Estimates for ideal, clean interfaces

We ran estimated r²SCAN+rVV10 on tetragonal TiGa3(001)/tetragonal Cu2WS4(001) (remark: this method failed a lab check: work of separation) and found that its ideal work of separation (W_sep) is 1.36 J m-2.

We ran estimated r²SCAN+rVV10 on La(001) on Al-ended Ti2AlN(0001) (211 MAX structure) (remark: this method has passed no lab check, and failed one on pairs that react) and found that its separation work is 2.11 J m-2.

We ran estimated r²SCAN+rVV10 on Fm-3m ScSb(100) on Pm-3m YPd3(110) and found that its ideal work of separation (W_sep) is 2.6 J m-2.

When Fm-3m HfN(100) on P63/mmc Zr2InN(0001) is calculated with estimated r²SCAN+rVV10, the ideal work of separation (W_sep) is 2.45 J m-2.

When rhombohedral PtTe(0001)/orthorhombic AuSn4(001) is calculated with estimated r²SCAN+rVV10, the ideal work of separation (W_sep) is 0.66 J m-2.

We ran estimated r²SCAN+rVV10 on cubic Rb2Se(111)/orthorhombic ScAlN2(100) [wurtzite (11-20)] and found that its ideal work of separation (W_sep) is 0.52 J m-2.

When Ti(0001) on Y-ended YB2(11−21) (aluminium diboride structure) is calculated with estimated r²SCAN+rVV10 (remark: this method has passed no lab check, and failed one on pairs that react), the separation work is 2.62 J m-2.

We ran estimated r²SCAN+rVV10 on Im-3m Mo(110) on Pca21 CoAsS(120) (remark: this method failed a lab check: work of separation) and found that its ideal work of separation (W_sep) is 2.72 J m-2.